Output of a DFT surrogate for possibly hypothetical materials.

compound, space group, method, result
BaAl2Si3O10, I41/a, ML-r2SCAN meta-GGA, ionic dielectric constant 4.44
triclinic nickel metavanadate, -, ML-r²SCAN+U, mass density 4.31 g/cc